Calculated results with some random noise added

Compound & System & Functional & Result \\
\hline
C-type Y$_{2}$O$_{3}$ & germanium–hafnium complex (GeY–HfY) & approximate HSE06 & association energy for neutral pair from neutral constituents (energy released on pairing) 2.53 eV \\
AlN & magnesium–vacancy complex (MgAl–VN) & approximate HSE06 & donor level (0/+) below E$_{c}$ 4.26 eV \\